Machine-learning estimates, not calculations

According to ML-predicted r²SCAN+rVV10, MgAg(110) [Pm-3m] on Ni2Si(100) [Pnma] has a work of interfacial separation of 2.55 J/m^2.

According to ML-predicted r²SCAN+rVV10, BaSiF6(11-20) [R-3m] on RbLuSe2(0001) [R-3m] has a work of interfacial separation of 0.33 J/m^2.

At the ML-predicted r²SCAN+rVV10 level, Ho(0001) [P6_3/mmc] on Mg2Si(110) [Fm-3m] (remark: this method failed a lab check: work of separation) shows a work of interfacial separation of 2.06 J/m^2.

According to ML-predicted r²SCAN+rVV10, CuSe2(101) [Pnnm] on BiOCl(001) [P4/nmm] (remark: this method failed a lab check: work of separation) has a work of interfacial separation of 0.21 J/m^2.

At the ML-predicted r²SCAN+rVV10 level, Zn2V2O7(110) [C2/m] on Te(10-10) [P3_121] shows a work of interfacial separation of 0.31 J/m^2.

At the ML-predicted r²SCAN+rVV10 level, MgPd(111) [Pm-3m] on Fe3O4(111) [Fd-3m] shows a work of interfacial separation of 2.11 J/m^2.

At the ML-predicted r²SCAN+rVV10 level, Ca4Sb2O(001) [I4/mmm] on MgS(100) [Fm-3m] shows a work of interfacial separation of 0.39 J/m^2.

At the ML-predicted r²SCAN+rVV10 level, P21/m ZrSe3(001) on I-42d CuAlS2(101) shows a work of interfacial separation of 0.29 J/m^2.

According to ML-predicted r²SCAN+rVV10, MoB2(10-14) [R-3m] on Mg2Sn(111) [Fm-3m] (remark: this method failed a lab check: work of separation) has a work of interfacial separation of 1.55 J/m^2.

According to ML-predicted r²SCAN+rVV10, YCo5(11-21) [P6/mmm] on Mo(100) [Im-3m] has a work of interfacial separation of 4.58 J/m^2.

At the ML-predicted r²SCAN+rVV10 level, Ni3S2(10-11) [R32] on YCo5(11-21) [P6/mmm] shows a work of interfacial separation of 2.72 J/m^2.

According to ML-predicted r²SCAN+rVV10, B-terminated rhombohedral MoB2-type MoB2(0001) covered by Rh(001) (remark: this method has passed no lab check, and failed one on pairs that react) has a work of separation (WoS) of 5.15 J/m^2.

At the ML-predicted r²SCAN+rVV10 level, MgPd(110) [Pm-3m] on Zr2Ni(211) [I4/mcm] shows a work of interfacial separation of 2.95 J/m^2.

According to ML-predicted r²SCAN+rVV10, RuP2(010) [Pnnm] on BaSnO3(100) [Pm-3m] has a work of interfacial separation of 1.44 J/m^2.

At the ML-predicted r²SCAN+rVV10 level, I4/mcm Ta2B(001) on Fm-3m Al(111) shows a work of interfacial separation of 3.67 J/m^2.

According to ML-predicted r²SCAN+rVV10, Pm-3m TiRe(100) on Cmcm YGe(001) has a work of interfacial separation of 3.46 J/m^2.

At the ML-predicted r²SCAN+rVV10 level, Pm-3m VRh3(110) on I-42d CuAlS2(110) (remark: this method failed a lab check: work of separation) shows a work of interfacial separation of 2.76 J/m^2.

According to ML-predicted r²SCAN+rVV10, Pm-3m ErMg(100) on Fddd Sc2Se3(001) (remark: this method failed a lab check: work of separation) has a work of interfacial separation of 2.02 J/m^2.

At the ML-predicted r²SCAN+rVV10 level, PbF2(111) [Fm-3m] on CaZnF4(112) [I4_1/a] shows a work of interfacial separation of 0.67 J/m^2.

At the ML-predicted r²SCAN+rVV10 level, molybdenum disilicide-type WSi2(101) covered by AgMg(110) (remark: this method has passed no lab check, and failed one on pairs that react) shows a work of separation (WoS) of 2.18 J/m^2.

According to ML-predicted r²SCAN+rVV10, Ag2F(01-11) [P-3m1] on YPtSb(110) [F-43m] (remark: this method failed a lab check: work of separation) has a work of interfacial separation of 2.49 J/m^2.

According to ML-predicted r²SCAN+rVV10, Mg2Sn(110) [Fm-3m] on LaYO3(001) [Pnma] has a work of interfacial separation of 1.42 J/m^2.

At the ML-predicted r²SCAN+rVV10 level, Pm-3m ZrRh3(111) on P63/mmc CrSb(0001) shows a work of interfacial separation of 3.21 J/m^2.

According to ML-predicted r²SCAN+rVV10, I4/mmm WSi2(101) on P63/mmc MnTe(10-10) (remark: this method failed a lab check: work of separation) has a work of interfacial separation of 1.2 J/m^2.